Estimates, from a fitted model

ML-estimated band gap energy [electronvolts]
Ag7AsO6: 1.46
Ca3TiRuO7: 1.27
Li2BaI4: 5.10
SbI2.6Cl0.4: 2.25
RbV0.19Nb0.81P2S7: 1.83
RbSi3PO9: 7.87
ZrMgS4Au2: 1.96
Zn5.4Cd0.6S5Cl2: 2.79
ZrBr2.9716Cl0.2584: 1.02
Cu3IrTlS4: 0.79
PAg6BrO5: 2.08
PrMnSbS: 0.61
TaAg3S4: 2.61
ErTm3S6: 2.33
Sn2SbS1.84Se0.16I3: 1.59
CsScZnS3: 2.80
BaK2SnS4 [P3_1]: 3.27
SrBeSbSe3F: 2.01
AgBiO2: 2.15
Cl8CoLi2Sn: 3.05
RbGdCdSe3 [Cmcm]: 2.72
Hg3Br2O2: 2.22
Sr0.875Li0.5GePb0.875S4: 2.47
Pr(KS)3: 3.02
MgK2SnSe4: 2.43
DyYO3: 5.65
Sb0.85In0.15Cl5: 2.67
Lu(ScS2)3: 1.99
Ba2ZnSb2P2O13: 4.02
CrFe(SbO3)2: 1.71
YbIr4In2Si4: 0.29
Dy2Cu2O5: 2.22